Neural-network predictions for known or invented materials (not simulated directly)

With ML-r2SCAN+rVV10, we obtain for cubic FrCl (space group Pm-3m) (at 300 K) a CV/V of 1.15 MJ/(m³ K).
With ML-r2SCAN+U, we obtain for triclinic Ca2NiTe4O10Br2 (space group P-1) (at 300 K) a CV/V of 1.96 MJ/(m³ K).
Calculations on rhombohedral RaCaTe2 (space group R-3m) (at 300 K) with ML-r2SCAN+rVV10 yield a CV/V of 1.05 MJ/(m³ K).
With ML-r²SCAN, we obtain for KGa(TeO3)2 (space group P-6m2) (at 300 K) a CV/V of 2.02 MJ/(m³ K).
Calculations on La36W5MoO72 (space group P-1) (at 300 K) with ML-r²SCAN yield a CV/V of 2.16 MJ/(m³ K).
Calculations on rhombohedral CoMnCr2O6 (space group R3) (at 300 K) with ML-r2SCAN+U yield a CV/V of 3.11 MJ/(m³ K).
Calculations on cubic CsNiBr3 (space group Pm-3m) (at 300 K) with ML-r2SCAN+U yield a CV/V of 1.41 MJ/(m³ K).
With ML-r²SCAN, we obtain for rhombohedral Sr3SF3 (space group R-3) (at 300 K) a CV/V of 1.77 MJ/(m³ K).
Calculations on rhombohedral CaZr(BO3)2 (space group R-3) (at 300 K) with ML-r²SCAN yield a CV/V of 2.34 MJ/(m³ K).
With ML-r²SCAN, we obtain for Zn2MoO4(TeO3) (space group P21) (at 300 K) a CV/V of 2.26 MJ/(m³ K).
With ML-r²SCAN, we obtain for trigonal ScGaWO6 (space group P-31c) (at 300 K) a CV/V of 2.80 MJ/(m³ K).
Calculations on monoclinic MgSc2Si2O8 (space group P21/c) (at 300 K) with ML-r²SCAN yield a CV/V of 2.42 MJ/(m³ K).
Calculations on orthorhombic Ba3SrBi8Pt4O24 (space group Pnma) (at 300 K) with ML-r²SCAN yield a CV/V of 2.27 MJ/(m³ K).
With ML-r2SCAN+rVV10, we obtain for rhombohedral Sr6N2Te3 (space group R-3c) (at 300 K) a CV/V of 1.33 MJ/(m³ K).
With ML-r2SCAN+rVV10, we obtain for rhombohedral Ba6CrSb3Te6Br6 (space group R-3c) (at 300 K) a CV/V of 1.15 MJ/(m³ K).
Calculations on trigonal PdSiTeO6 (space group P-31c) (at 300 K) with ML-r2SCAN+U yield a CV/V of 2.60 MJ/(m³ K).
Calculations on monoclinic Zn2PtTa2O8 (space group C2/c) (at 300 K) with ML-r2SCAN+U yield a CV/V of 2.68 MJ/(m³ K).
With ML-r²SCAN, we obtain for tetragonal ZnPa2O6 (space group P42/mnm) (at 300 K) a CV/V of 2.45 MJ/(m³ K).
Calculations on rhombohedral CoSc3O6 (space group R-3) (at 300 K) with ML-r²SCAN yield a CV/V of 2.77 MJ/(m³ K).
Calculations on tetragonal CaLaCuO3Cl (space group P4/nmm) (at 300 K) with ML-r²SCAN yield a CV/V of 2.34 MJ/(m³ K).
With ML-r2SCAN+rVV10, we obtain for orthorhombic Mg2Cd2Se9S (space group P212121) (at 300 K) a CV/V of 1.50 MJ/(m³ K).
With ML-r2SCAN+rVV10, we obtain for monoclinic KCaAs (space group C2/m) (at 300 K) a CV/V of 1.18 MJ/(m³ K).
With ML-r2SCAN+rVV10, we obtain for tetragonal SrAl2Se4 (space group P4/nbm) (at 300 K) a CV/V of 1.43 MJ/(m³ K).
With ML-r2SCAN+rVV10, we obtain for tetragonal Ba2SeF2 (space group I4/mmm) (at 300 K) a CV/V of 1.61 MJ/(m³ K).